Machine-learning estimates, not calculations

Formula  Space group  System  Theory  Result
germanium  -  complex of Li at an interstitial site and H at an interstitial site at nearest-neighbour separation  ML-estimated HSE06  binding energy (positive if they attract) (H_i(-1) + Li_i(+1) → H_i–Li_i(0)) 0.92 eV
monoclinic HfO2  P21/c  nearest-neighbor pair of a V_O vacancy and molybdenum in place of one hafnium atom  ML-predicted HSE06  fixed-charge binding energy (q = 0) 0.9 eV
θ-Al2O3  -  nearest-neighbor pair of selenium in place of one oxygen atom and magnesium substituting for aluminum  ML-HSE06  binding energy (positive if they attract) (between neutral defects) 1.81 eV
4H-SiC  P63mc  B on C's site next to Zn on Si's site  estimated HSE06  E_B (neutral) 1.46 eV
zinc-blende GaAs  -  one Ba atom in place of a host Ga atom and substitutional Zr on the Ga site side by side  surrogate HSE06  binding energy associated with Ba_Ga(+1) + Zr_Ga(+1) → Ba_Ga–Zr_Ga(+2) -0.03 eV
β-Ga2O3  C2/m  Li_i interstitial beside a P_O substitution  ML-estimated HSE06  neutral binding energy 2.14 eV
diamond cubic Si  Fd-3m  O on Si's site next to interstitial Ni  estimated HSE06  binding energy (positive if they attract) (Fermi level at the valence band's top) 0.46 eV
zinc-blende SiGe  F-43m  nearest-neighbour pair of a vacant Ge site and an interstitial Fe atom, an ordered alloy  surrogate HSE06  binding energy (Fermi level at the valence band's top) 1.41 eV
bixbyite In2O3  -  extra Cl atom between lattice sites and the O interstitial side by side  ML-HSE06  pair binding energy for a Fermi level at the conduction band's bottom 1.35 eV
Si2N2O  Cmc21  interstitial F next to interstitial vanadium (V, which isn't a vacancy)  surrogate DFT-HSE06  E_b (energy cost of separating the pair) for Fᵢ⁻ + vanadiumᵢ⁻ -> (Fᵢ-vanadiumᵢ)²⁻ 1.1 eV
m-ZrO2  -  K_Zr-S_O pair  ML-estimated HSE06  binding energy for E_F pinned at mid-gap 0.97 eV
alpha-quartz SiO2  -  Ag_Si substitution paired with a hydrogen interstitial  ML-HSE06  charge-conserving binding energy for Ag_Si(-3) + H_i(-1) → Ag_Si–H_i(-4) -1.21 eV
wurtzite AlN  -  Ca_Al-Nb_Al pair  surrogate HSE06  binding energy of the neutral pair 3.57 eV
HfZrO4  Pc  substitutional S on the O sublattice next to Sr substituting for Zr, an ordered alloy  surrogate HSE06  binding energy (positive if they attract) (between neutral defects) 3 eV